Surrogate-model predictions

Compound, Symmetry, System, Theory, Remark, Result
low quartz (SiO2), -, Al_{Si}-Re_{Si} pair, ML-predicted HSE06, -, binding energy (positive if they attract) (Al_Si(-1) + Re_Si(-1) → Al_Si–Re_Si(-2)) -0.78 eV
Y2O3, Ia-3, "P migration by the interstitial mechanism, bixbyite, charge +5", estimated r²SCAN, -, migration barrier 2.52 eV
zinc-blende ZnSe, F-43m, "vacancy-assisted diffusion of substitutional Zr on Zn sites, doubly negative", surrogate r²SCAN, -, migration barrier 1.66 eV
rock-salt TiC, Fm-3m, vacancy-assisted diffusion of substitutional O on Ti sites, estimated r²SCAN, -, migration barrier 5.14 eV
wurtzite ZnO, -, I_{O}-Sr_{Zn} pair, estimated HSE06, shallow levels aren't counted, transition level above valence band (+3/+2) 0.03 eV
garnet Y3Al5O12, Ia-3d, "interstitial B (B_{i}) diffusion, singly negative", estimated r²SCAN, -, migration barrier 1.35 eV
wurtzite GaN, -, Hf_{Ga}-F_{i} pair, surrogate HSE06, -, binding energy (positive if they attract) (between neutral defects) 3.55 eV
HfO2, Pca2_1, Ni_{Hf}-Ni_{i} pair, ML-HSE06, -, binding energy (positive if they attract) (Ni_Hf(-2) + Ni_i(+1) → Ni_Hf–Ni_i(-1)) 1.29 eV
β-Si3N4, P6_3/m, "interstitial I (I_{i}) diffusion, singly positive", estimated HSE06, -, migration barrier 0.42 eV
diamond-cubic Ge, Fd-3m, "vacancy-assisted diffusion of substitutional Pd on Ge sites, singly positive", ML-HSE06, -, migration barrier 0.92 eV
ZrO2, P21/c, "Al migration by the vacancy mechanism, monoclinic, on Zr's site, paired with a vacancy of Zr, charge -5", ML-r²SCAN, -, migration barrier 2.2 eV
ZB GaAs, -, Na_{Ga}-v_{As} pair, surrogate HSE06, -, binding energy (positive if they attract) (Na_Ga(0) + v_As(+1) → Na_Ga–v_As(+1)) 2.19 eV
zinc-blende AlAs, F-43m, "interstitial Bi (Bi_{i}) diffusion, singly positive", ML-r²SCAN, -, migration barrier 1.17 eV
orthorhombic Si2N2O, Cmc2_1, "interstitial Al (Al_{i}) diffusion, singly negative", ML-estimated HSE06, -, migration barrier 1.27 eV
InGaZnO4, P2/m, "v_{Ga}-v_{In} pair, long-range-ordered alloy", ML-predicted HSE06, -, binding energy (positive if they attract) (v_Ga(0) + v_In(-2) → v_Ga–v_In(-2)) 0.83 eV
HfZrO4, Pc, "Hf on Zr's site next to interstitial F, an ordered alloy", ML-predicted HSE06, -, binding energy (positive if they attract) (Hf_Zr(0) + F_i(-1) → Hf_Zr–F_i(-1)) 0.17 eV